Learned estimates of DFT results for known or invented materials (not simulated directly).

With ML-r²SCAN, we obtain for BaPd4As3 (P4/mmm) an intensity reflection coefficient at 650 nm of 61.1 %.
With ML-r²SCAN shifted to the HSE06 gap, we obtain for Ba7SrSn8O24 (#107) a predicted absorption onset relative to the band gap of 0.482 eV.
With ML-r²SCAN, we obtain for SrCaYScS5 (#36) a hole polaron effective mass of 1.21 m0.
With ML-r²SCAN, we obtain for Mg2TaN3 (#36) a predicted minimum direct band gap with spin-orbit coupling of 3.61 eV.
With ML-HSE, we obtain for NpBrOF2 (#2) a predicted direct band gap of 2.04 eV.
With ML-r²SCAN+rVV10, we obtain for aluminum hafnium silicon oxide glass (Al0.51Hf0.26Si0.23O1.745) (remark: a learned potential made the glass) a mean nearest-neighbour bond distance of 1.874 Å.
With ML-r²SCAN, we obtain for Li3Fe6Ge4 (Immm) a second-order elastic constant C44 of 49.0 GPa.
Calculations on Mg2MnPd8 (#12) with ML-r²SCAN yield an absorptive part of the interband relative permittivity at 1 eV of 41.7.